Estimated by a model fitted to DFT

wurtzite GaN, Be interstitial beside Ti at a Ga site by surrogate HSE06 -> pair binding energy (Ti_Ga(0) + Be_i(+2) → Ti_Ga–Be_i(+2)) 0.36 eV
SnO2 (P42/mnm), Br substituting O and migrating via a O vacancy [+3], rutile by ML-predicted r2SCAN -> kinetic barrier to long-range diffusion 2.18 eV
SiC (F-43m), W migration by the interstitial mechanism, 3C, charge 0 by ML-HSE06 -> migration barrier 2.25 eV
ZB InP, Mg on In's site next to Sb on In's site by ML-estimated HSE06 -> binding energy (positive if they attract) (Fermi level at mid-gap) 0.58 eV
zinc-blende GaAs (F-43m), substitutional Sr on the Ga sublattice paired with an extra, interstitial Co atom by surrogate HSE06 -> binding energy with the Fermi level at mid-gap 0.5 eV
β-Si3N4, Ba substituting for Si with a single C atom replacing Si as its nearest neighbour by ML-estimated HSE06 (remark: shallow levels aren't counted) -> thermodynamic charge transition level (+1/0) from the valence band 0.81 eV
monoclinic HfO2, substitutional Se on the O sublattice beside F replacing an O atom by estimated HSE06 -> binding energy (positive if they attract) (F_O(0) + Se_O(-1) → F_O–Se_O(-1)) 0.9 eV
WS2, F_i in charge state +1, bulk 2H by surrogate HSE06 -> long-range migration barrier 1.76 eV
tetragonal SrTiO3 (I4/mcm), Ti_i defect with a single Cd atom replacing Ti as its nearest neighbour by ML-predicted HSE06 -> binding energy when E_F lies at the host's own trapped hole's level 0.02 eV
quartz-type GeO2, extra Ni atom between lattice sites directly beside Ge occupying one O site by ML-HSE06 (remark: shallow levels aren't counted) -> E(-1/-2) − E_VBM 4.78 eV
α-Al2O3, P on Al's site next to Y on Al's site by ML-predicted HSE06 (remark: shallow levels aren't counted) -> position of the -4/-6 level above the VBM 8.09 eV
diamond, complex of a single O atom replacing C and Ga substituting for C at nearest-neighbour separation by ML-predicted HSE06 -> binding energy evaluated at the conduction band's bottom 2.4 eV